compound	functional	remark	density [g/cm³]
(Si0.58Zr0.42)O2 glass	ML-r²SCAN+rVV10	a learned potential made the glass	3.47
Si-La-Mg-O glass (cation ratio Si:La:Mg = 48:40:12)	ML-r²SCAN+rVV10	a learned potential made the glass	4.38